Estimates, from a fitted model

Columns: ML-estimated volume per atom [Å³]; ML-estimated total thermal conductivity [W/(cm K)]; ML-estimated formation enthalpy [eV/atom]; ML-estimated melting point [K]
BeGe5B5H3S2 = 14.54 0.068 -0.15 974
La2H4S3O12 = 11.92 0.0228 -2.07 947
B2C3P = 8.57 1.19 -0.25 2125
Sn0.88Al0.12O2 = 11.48 0.266 -2.09 1911
Pb0.75Sr0.25C8O6F4 = 14.36 0.0186 -1.05 539
NiGaTb = 18.17 0.123 -0.63 1389
EuSe5Hf2 = 25.8 0.0128 -1.73 1725
Cu8N8S16Si5Sr4 = 18.28 0.0149 -0.73 1180
BaTm0.7Dy1.3Te4 = 34.4 0.0085 -1.71 1682
Mo2Ba3Si3O12 = 14.29 0.0321 -2.99 1828
Mg2Mn4Sr = 20.1 0.0383 -0.01 1099
LaCaC2O6Br = 14.02 0.0172 -2.50 1298
C16H8Br4I3Se12 (P-1, triclinic) = 19.49 0.0176 0.25 514
Ce3NbCl3O6 = 15.86 0.0182 -3.35 1825
Fe4Cd3SmO12 = 11.22 0.0367 -1.80 1552
LiIO2Cl2 = 19.75 0.0080 -0.95 480